Estimates for ideal, clean interfaces

According to ML-estimated r²SCAN+rVV10, Pm-3m LaSn3(100) on Fm-3m ZrC(100) has a work of separation W_sep of 2.22 J/m2.
At the ML-estimated r²SCAN+rVV10 level, Cmcm ZrSi2(010) on P-6m2 WN(10-10) shows a work of separation W_sep of 2.99 J/m2.
According to ML-estimated r²SCAN+rVV10, V(110) on HfSi(210) (FeB structure) (remark: this method has passed no lab check, and failed one on pairs that react) has a work of separation W_sep of 4.26 J/m2.
According to ML-estimated r²SCAN+rVV10, a film of rhombohedral LiPb(10-11) on Nowotny–Juza LiZnN(100) (remark: this method failed a lab check: work of separation) has a work of separation W_sep of 1.5 J/m2.
At the ML-estimated r²SCAN+rVV10 level, a film of tetragonal Zr3Ge(100) on cubic TbHg(100) shows a work of separation W_sep of 2.87 J/m2.
According to ML-estimated r²SCAN+rVV10, a film of orthorhombic Pt2Ge3(100) on orthorhombic Nb2C(100) has a work of separation W_sep of 3.91 J/m2.
According to ML-estimated r²SCAN+rVV10, a film of cubic ZrRu(110) on trigonal BaMg2Sb2(10-11) (remark: this method failed a lab check: work of separation) has a work of separation W_sep of 1.61 J/m2.
According to ML-estimated r²SCAN+rVV10, a film of hexagonal NbSe2(0001) on cubic Laves phase HfMo2(111) has a work of separation W_sep of 2.73 J/m2.
According to ML-estimated r²SCAN+rVV10, Fd-3m YNi2(111) on Pm-3m RuAl(100) has a work of separation W_sep of 4.28 J/m2.
At the ML-estimated r²SCAN+rVV10 level, a film of tetragonal HfSiS(001) on hexagonal Be(10-11) shows a work of separation W_sep of 0.55 J/m2.
At the ML-estimated r²SCAN+rVV10 level, a film of L12 ScRh3(100) on cubic ZrRu(100) shows a work of separation W_sep of 5.37 J/m2.
According to ML-estimated r²SCAN+rVV10, a film of cubic Laves phase HfMo2(111) on cubic ZrB12(111) has a work of separation W_sep of 7.84 J/m2.
At the ML-estimated r²SCAN+rVV10 level, a film of hexagonal YSi2(10-11) on trigonal Pr2O2Se(0001) (remark: this method failed a lab check: work of separation) shows a work of separation W_sep of 0.99 J/m2.
At the ML-estimated r²SCAN+rVV10 level, a film of cubic BP(110) on tetragonal TeO2(101) shows a work of separation W_sep of 1.12 J/m2.
At the ML-estimated r²SCAN+rVV10 level, a film of α-Th(111) on hexagonal C(0001) shows a work of separation W_sep of 1.08 J/m2.
According to ML-estimated r²SCAN+rVV10, a film of cubic RuAl(100) on tetragonal CdSiAs2(110) (remark: this method failed a lab check: work of separation) has a work of separation W_sep of 4.01 J/m2.
At the ML-estimated r²SCAN+rVV10 level, a film of hexagonal LaZn5(0001) on tetragonal MgF2(101) (remark: this method failed a lab check: work of separation) shows a work of separation W_sep of 0.81 J/m2.
At the ML-estimated r²SCAN+rVV10 level, a film of anosovite-type Ta3N5(001) on rhombohedral NaTmS2(0001) shows a work of separation W_sep of 1.08 J/m2.
At the ML-estimated r²SCAN+rVV10 level, a film of tetragonal Mo3B2(100) on face-centered cubic Au(111) shows a work of separation W_sep of 3.23 J/m2.
At the ML-estimated r²SCAN+rVV10 level, a film of tetragonal TaTe4(100) on cubic ScPt3(110) shows a work of separation W_sep of 1.92 J/m2.
According to ML-estimated r²SCAN+rVV10, a film of cubic SrPd2(100) on orthorhombic Ru5Si3(010) has a work of separation W_sep of 2.94 J/m2.
According to ML-estimated r²SCAN+rVV10, a film of rock-salt ThGe(100) on cubic Laves phase NdPt2(100) has a work of separation W_sep of 2.62 J/m2.
At the ML-estimated r²SCAN+rVV10 level, a film of cubic BaNbO3(100) on tetragonal ThOSe(001) (remark: this method failed a lab check: work of separation) shows a work of separation W_sep of 1.33 J/m2.
According to ML-estimated r²SCAN+rVV10, a film of cubic OsSi(110) on cubic NaCl(100) has a work of separation W_sep of 0.36 J/m2.
At the ML-estimated r²SCAN+rVV10 level, a film of orthorhombic Fe3Al2Si4(001) on β-MoTe2(001) shows a work of separation W_sep of 1.34 J/m2.
At the ML-estimated r²SCAN+rVV10 level, a film of β-Ta2N(10-10) on fcc Cu(110) shows a work of separation W_sep of 3.3 J/m2.
According to ML-estimated r²SCAN+rVV10, Fd-3m MgAl2O4(100) on I-42m Cu2HgGeS4(001) has a work of separation W_sep of 1.17 J/m2.
According to ML-estimated r²SCAN+rVV10, a Cd(0001) coating on W2C(111) (ζ-Fe2N structure) (remark: this method has passed no lab check, and failed one on pairs that react) has a work of separation W_sep of 2.24 J/m2.
According to ML-estimated r²SCAN+rVV10, Pnma GeS(100) on P42/mnm SnO2(101) has a work of separation W_sep of 0.68 J/m2.
At the ML-estimated r²SCAN+rVV10 level, a film of tetragonal Zr5Te4(100) on NaCl-type KH(110) (remark: this method failed a lab check: work of separation) shows a work of separation W_sep of 0.66 J/m2.
According to ML-estimated r²SCAN+rVV10, C2/m Ni3Sn4(001) on P63/mmc PdTe(0001) has a work of separation W_sep of 2.13 J/m2.
At the ML-estimated r²SCAN+rVV10 level, a film of hexagonal VB2(10-11) on cubic Co3O4(110) (remark: this method failed a lab check: work of separation) shows a work of separation W_sep of 2.62 J/m2.